Surrogate-model predictions

* bixbyite yttria, O-Ni pair (O_i–Ni_Y): estimated HSE pairing energy (Ni_Y[3-] + O_i[2-] → (Ni_Y–O_i)[5-], positive = bound) -1.24 eV
* molybdenum disulphide (P6_3/mmc, hexagonal), P diffusing interstitially, bulk 2H, q = -1: ML-r²SCAN migration barrier 0.99 eV
* 4H-SiC (P63mc), Mg on Si's site next to interstitial Cu: ML-predicted HSE (remark: shallow levels aren't counted) charge-state transition level (0/1-) referenced to the VBM 0.77 eV
* IGZO (P2/m, monoclinic), vacancy-Ge pair (V_Ga–Ge_Ga), alloy in an ordered configuration: surrogate HSE pairing energy (Ge_Ga[1+] + V_Ga[3-] → (Ge_Ga–V_Ga)[2-], positive = bound) 1.34 eV
* aluminum oxide (R-3c, rhombohedral), Ga diffusing interstitially, corundum, q = -1: estimated HSE migration barrier 1.55 eV
* gallium(III) nitride, Mn-Be pair (Mn_i–Be_i): estimated HSE (remark: shallow levels aren't counted) charge-state transition level (2+/1+) referenced to the VBM 2.88 eV
* wurtzite ZnO (P63mc), interstitial Fe next to interstitial Mn: ML-estimated HSE pairing energy (Fe_i[1+] + Mn_i[2+] → (Fe_i–Mn_i)[3+], positive = bound) -0.5 eV
* aluminum arsenide, Cd diffusing interstitially, q = 0: surrogate HSE migration barrier 0.94 eV
* C-type scandia, Mn-Mg pair (Mn_i–Mg_Sc): ML-HSE (remark: shallow levels aren't counted) charge-state transition level (2+/1+) referenced to the VBM 2.19 eV
* HfO2 (Pca21), W on Hf's site next to interstitial C: ML-predicted HSE pairing energy (neutral pair from neutral constituents, positive = bound) 1.53 eV
* In2O3 (Ia-3), Cl migration by the vacancy mechanism, bixbyite, on O's site, paired with a vacancy of O, charge +1: ML-HSE migration barrier 2.75 eV
* beta-Ga2O3 (C2/m), Ca on Ga's site next to Re on Ga's site: surrogate HSE pairing energy (Ca_Ga[1-] + Re_Ga[4+] → (Ca_Ga–Re_Ga)[3+], positive = bound) 1.43 eV
* 2H-WS2 (P63/mmc), Be on W's site next to Zn on W's site: surrogate HSE pairing energy (Fermi level at the conduction band minimum, positive = bound) -1.82 eV
* germania (P4_2/mnm, tetragonal), Y diffusing interstitially, rutile, q = +3: estimated r²SCAN migration barrier 0.95 eV
* rutile stannic oxide (P4_2/mnm, tetragonal), Hf-F pair (Hf_Sn–F_O): estimated HSE pairing energy (F_O[1+] + Hf_Sn[0] → (F_O–Hf_Sn)[1+], positive = bound) 0.15 eV
* cadmium telluride, Mg-Ga pair (Mg_Cd–Ga_Te): estimated HSE (remark: shallow levels aren't counted) charge-state transition level (3+/1+) under the CBM 1.43 eV
* zinc-blende SiGe (F-43m), Ga on Si's site next to Ta on Si's site, an ordered alloy: surrogate HSE (remark: shallow levels aren't counted) charge-state transition level (0/1-) referenced to the VBM 0.99 eV
* monoclinic ZrO2 (P21/c), Sc on Zr's site next to a vacancy of Zr: surrogate HSE pairing energy (Fermi level at the conduction band minimum, positive = bound) -0.57 eV
* sinoite (disilicon dinitride oxide), vacancy-Mg pair (V_N–Mg_Si): ML-HSE (remark: shallow levels aren't counted) charge-state transition level (2+/1+) referenced to the VBM 0.39 eV
* beta-silicon nitride, Y-C pair (Y_Si–C_Si): surrogate HSE (remark: shallow levels aren't counted) charge-state transition level (2-/3-) referenced to the VBM 4.72 eV
* A-lanthana, C-Mg pair (C_i–Mg_La): estimated HSE pairing energy (Mg_La[1-] + C_i[0] → (Mg_La–C_i)[1-], positive = bound) 0.83 eV
* HfZrO4 (Pc), B on Zr's site next to a vacancy of Hf, an ordered alloy: surrogate HSE (remark: shallow levels aren't counted) charge-state transition level (0/1-) referenced to the VBM 1.29 eV
* silicon, Ni-Cr pair (Ni_i–Cr_i): ML-HSE pairing energy (Fermi level at the valence band maximum, positive = bound) 0.22 eV
* gallium(III) arsenide, Te-F pair (Te_As–F_As): surrogate HSE pairing energy (F_As[0] + Te_As[1+] → (F_As–Te_As)[1+], positive = bound) 0.59 eV